- H6KRb2Rh [Fm-3m, cubic]: ML-r²SCAN (remark: without LO-TO splitting) highest zone-center phonon frequency 1854 cm⁻¹
- ZrO2–La2O3–PbO glass (62.4 mol% ZrO2, 17.6 mol% La2O3, 20 mol% PbO): ML-r²SCAN (remark: a learned potential made the glass) static dielectric constant 24.5
- BiMn3O11TaW [P4_2nm, tetragonal], at a temperature of 300 K: ML-r2SCAN+U isotopically pure lattice thermal conductivity 2.66 W/(m K)
- amorphous Ge58Ga42: ML-HSE (remark: a learned potential made the glass) estimated gap without tail states 1.75 eV
- C18H10As4O4Zn [P-1, triclinic]: ML-r2SCAN+rVV10 mean electron effective mass 4.6 electron masses
- Fm-3m Au(111) on I41/amd ScPO4(100): ML-r2SCAN+rVV10 with HSE06 band edges (remark: this method failed a lab check) electron barrier 2.61 eV
- CO5SbTi [P2_1/c, monoclinic]: ML-r2SCAN+U+rVV10 bulk modulus 60 GPa
- AsAu6IrS10 [P-3, trigonal]: ML-r²SCAN bulk modulus 45.0 GPa
- Nb2AlC/Ge(111) stack: ML-r²SCAN interface energy 0.37 J/m²
- HfO4Sn [Pmn2_1, orthorhombic], (010) surface plane: ML-r2SCAN+rVV10 surface energy 1.52 J/m²
- BiIrSe [I-4, tetragonal], (100) surface plane: ML-r2SCAN+rVV10 surface energy 1.06 J/m²
- LaScO3/NaSbO3 heterostructure, pseudomorphic on Sr0.5Pb0.5HfO3(001): an ML model of a dielectric-dependent hybrid with spin–orbit coupling (remark: this method failed a lab check) electron barrier from the first layer into the second -3.98 eV
- SnSr2 [Pnma, orthorhombic], Sr–Sn antisite pair, charge: 0: ML-r²SCAN energy to exchange two nearby atoms 4.27 eV
- Ti2BeB3 [P6/mmm], (10-12) surface: ML-r²SCAN work function 4.31 eV
- Ca4GeP4 [P4_2/nmc, tetragonal], H at an interstitial site (H_i): ML-HSE (remark: further charges may be stable) transition level above valence band (+1/0) 0.77 eV
- ZrO2–SrO–SiO2 glass (62 mol% ZrO2, 31 mol% SrO, 7 mol% SiO2): ML-r2SCAN with HSE06's shift (remark: a learned potential made the glass; this method failed a lab check) estimated Tauc gap 5.31 eV
- AgGeOs [P-62m, hexagonal]: ML-PBEsol with spin–orbit coupling resistivity at 300 K 44.8 μΩ cm
- Al5P4 [P2/c, monoclinic], (102) surface plane: ML-r²SCAN surface energy 0.73 J/m²
- Pnma ScAlO3(100)/Pnma CaTiO3(010) stack: ML-r2SCAN+rVV10 with HSE06 band edges valence offset (film less substrate) -0.25 eV
- ReTaTe [F-43m, cubic], (100) surface plane: ML-r²SCAN surface energy 1.94 J/m²
- Sr8Fe7CoGe8 [P3m1], (01-11) surface: ML-RPBE adsorption energy of H by RPBE -0.58 eV
- Ho5SeY4 [I4/m, tetragonal]: ML-r2SCAN+rVV10 bulk modulus 47.2 GPa
- In2O3 (indium oxide) [Pnma, orthorhombic], (010) surface plane: ML-r²SCAN ionization potential 6.69 eV
- Al3Ir on amorphous Al2O3: ML-r²SCAN (remark: a learned potential made the glass; this method failed a lab check) effective work function 3.65 eV